Surrogate-model predictions

formula	space group	system	method	remark	result
beta-Si3N4	-	Nb_Si-Sr_Si complex	surrogate HSE06	-	neutral-state association energy 2.86 eV
ZrSiO4	I41/amd	O monovacancy as a nearest neighbour of the Na_i defect	ML-HSE06	shallow levels aren't counted	position of the +3/+1 level above the VBM 2.93 eV
germanium	-	Be at an interstitial site directly beside the Au-on-Ge substitution	ML-HSE06	shallow levels aren't counted	ε(+1/0) − E_V 0.12 eV
YOF	-	La_i^+3, rhombohedral	ML-predicted HSE06	-	long-range migration barrier 2.36 eV
4H-SiC	-	Ge replacing a Si atom next to W in place of one C atom	surrogate HSE06	shallow levels aren't counted	+2/+1 thermodynamic level (from VBM) 1.81 eV
monoclinic ZrO2	-	complex of I substituting for O and Mo in place of one Zr atom	surrogate HSE06	-	binding energy for E_F pinned at mid-gap -0.01 eV
m-HfO2	-	Cu on the Hf sublattice next to one N atom in place of a host O atom	estimated HSE06	-	binding energy for all-neutral constituents 3.43 eV
hexagonal BN	-	Be-on-B substitution directly beside the Ta_B substitutional defect	ML-estimated HSE06	-	Fermi-level-dependent binding energy at the conduction band's bottom -0.37 eV
α-Al2O3	-	one Ni atom in an interstitial position in the first coordination shell of Si substituting for Al	ML-HSE06	shallow levels aren't counted	(-1/-3) level measured from the valence band maximum 7.63 eV
rutile SnO2	-	extra Cu atom between lattice sites next to interstitial Cu	ML-predicted HSE06	-	fixed-charge binding energy (q = 0) 0.31 eV
Hf0.5Zr0.5O2 in hafnia's polar orthorhombic form, with Hf and Zr in alternate (001) planes	-	nearest-neighbor pair of Cu replacing a Zr atom and Br on the O site	ML-predicted HSE06	-	reaction energy gain for Br_O(+3) + Cu_Zr(0) → Br_O–Cu_Zr(+3) 2.04 eV
quartz (SiO2)	P3221	substitutional Ge on the Si sublattice next to an extra, interstitial Cu atom	surrogate HSE06	-	binding energy (positive if they attract) (Ge_Si(0) + Cu_i(+2) → Ge_Si–Cu_i(+2)) 0.04 eV
rutile GeO2	-	+3 state of interstitially diffusing Cr	estimated HSE06	-	diffusion barrier 1.73 eV
silicon	-	Ge_Si substitutional defect next to substitutional Ag on the Si site	ML-estimated HSE06	shallow levels aren't counted	transition level below conduction band (0/-1) 0.35 eV
rock-salt MgO	-	1NN complex of Ag at a site normally held by Mg with an interstitial O atom	ML-HSE06	-	binding energy of the -3 complex -0.48 eV
InGaAs2	P-4m2	Bi migration by the interstitial mechanism, ordered zinc-blende, charge +3	ML-r2SCAN	-	diffusion barrier 1.16 eV